orthorhombic NH$_{4}$PbBr$_{3}$ [Pnma] by ML-HSE06 hybrid DFT -> estimated band gap 3.66 eV
TiScS3 [R-3] by ML-HSE06 hybrid DFT -> estimated band gap 1.33 eV
monoclinic MgHg$_{2}$ZnO$_{4}$ [P2$_{1}$/c] by ML-HSE06 hybrid DFT -> estimated band gap 2.51 eV
orthorhombic Rb$_{2}$AgVS$_{4}$ [Fddd] by ML-DD-r²SCANH with spin-orbit coupling -> estimated band gap 3.12 eV
monoclinic LaScNBr$_{3}$ [C2/m] by ML-HSE06 hybrid DFT -> estimated band gap 3.18 eV
Pb15FeTe24 [Pmma] by ML-HSE06 hybrid DFT -> estimated band gap 0.22 eV
orthorhombic La$_{9}$Zn$_{4}$Cu$_{2}$Sn$_{8}$Au$_{4}$ [Pmm2] by ML-HSE06 hybrid DFT -> estimated band gap 0.00 eV
monoclinic CsCd$_{2}$Br$_{5}$ [P2$_{1}$/m] by ML-HSE06 hybrid DFT -> estimated band gap 3.72 eV
rhombohedral KBeCrS$_{3}$ [R3] by ML-HSE06 hybrid DFT -> estimated band gap 2.44 eV
tetragonal ZrNi$_{2}$Ag$_{2}$ [P4/nmm] by ML-HSE06 hybrid DFT -> estimated band gap 0.00 eV
BaY4Si3O13 [P63] by ML-DD-RSH-CAM with spin-orbit coupling -> estimated band gap 8.20 eV
FrLiPuCl6 [P-31c] by ML-HSE06 hybrid DFT -> estimated band gap 2.84 eV
monoclinic CdBiSi [P2$_{1}$/m] by ML-HSE06 hybrid DFT -> estimated band gap 0.00 eV
Rb3ScSb2 [Pnn2] by ML-HSE06 hybrid DFT -> estimated band gap 1.64 eV
CaSeO3 [Pmmn] by ML-HSE06+D3 -> estimated band gap 5.40 eV
triclinic Cs$_{3}$V$_{5}$O$_{14}$ [P$\bar{1}$] by ML-HSE06 hybrid DFT -> estimated band gap 3.93 eV
Y6BiSb2Te3 [C2/m] by ML-HSE06 hybrid DFT -> estimated band gap 0.00 eV
MnInSiAs3 [I-42d] by ML-HSE06 hybrid DFT -> estimated band gap 1.56 eV
orthorhombic RbNiCl$_{5}$ [P2$_{1}$2$_{1}$2$_{1}$] by ML-HSE06 hybrid DFT -> estimated band gap 1.76 eV
orthorhombic SrMnO$_{2}$ [Pca2$_{1}$] by ML-HSE06 hybrid DFT -> estimated band gap 2.67 eV
RbSnPS4 [Pnma] by ML-HSE06 hybrid DFT -> estimated band gap 2.61 eV
tetragonal CsLiMgS$_{2}$ [I$\bar{4}$m2] by ML-HSE06 hybrid DFT -> estimated band gap 4.26 eV
orthorhombic RuSn$_{2}$ [Pnnm] by ML-HSE06 hybrid DFT -> estimated band gap 0.00 eV
hexagonal Sr$_{2}$(CN$_{2}$)F$_{2}$ [P6$_{3}$/mmc] by ML-HSE06 hybrid DFT -> estimated band gap 5.07 eV